- NaNbO3 (Cmc21), (130) surface: ML-DFT (r2SCAN) ionization potential 6.09 eV
- In₀.₃₇₅Al₀.₂₅Ga₀.₃₇₅As₀.₃₇₅Sb₀.₆₂₅/In₀.₁₈₇₅Al₀.₈₁₂₅As heterojunction, pseudomorphic on GaAs₀.₃₇₅Sb₀.₆₂₅(001): ML-HSE06 + spin-orbit coupling (remark: this method failed a lab check) hole barrier from the first layer into the second 0.81 eV
- AgAsS₃ (Pnma), (001) surface plane, from the bulk band edges: ML-r2SCAN+rVV10 ionization potential 5.61 eV
- amorphous Bi45La42Al13 oxide: ML-r2SCAN with HSE06's shift (remark: a learned potential made the glass; this method failed a lab check) estimated Tauc gap 3.36 eV
- Si4Te5Se3 (I-4c2), Sb on Te's site: an ML model of the study of a defect (r2SCAN, against HSE06's band edges) (remark: further charges may be stable) defect's formation energy in mid-gap, under the growth that favours it 1.59 eV
- MnTl₂Cl₆ (Fm3̄m): ML-r2SCAN+rVV10 formation energy -1.25 eV/atom
- Na14Cd2O9 (P-3), N on O's site: ML-hybrid DFT (HSE06) (remark: further charges may be stable) transition level above valence band (0/-1) 2.58 eV
- RbH₁₁C₄BrN₃ (I4₁/amd): ML-hybrid DFT (HSE06) electronic permittivity 2.48
- In(O2)F4 (C2/m), (100) surface: ML-r2SCAN+rVV10 ionization potential 8.39 eV
- SnBa₈Ge₂ (C2/m), (100) surface plane: ML-DFT (r2SCAN) adsorption energy of H by r2SCAN -0.75 eV
- Mg₆SeS₅ (C2/m), copper-for-magnesium substitution (Cu(Mg)): ML-hybrid DFT (HSE06) (remark: further charges may be stable) transition level above valence band (+1/0) 0.18 eV
- CuGeON (Pmc21), (011) surface: ML-DFT (r2SCAN) ionization potential 5.65 eV
- Au₄La₂GeSb₃ (P4̄m2): ML-r2SCAN+rVV10 plasma frequency 3.54 eV
- PrNd3O6 (Ia-3): ML-DFT (r2SCAN) formation energy -3.64 eV/atom
- Mo₂TiBa₃O₉ (P1): ML-r2SCAN+U formation energy -2.90 eV/atom
- CdCr₂Mg₂S₆ (R3), at 300 K: ML-DFT (r2SCAN) isotopically pure lattice thermal conductivity 4.9 W/(m K)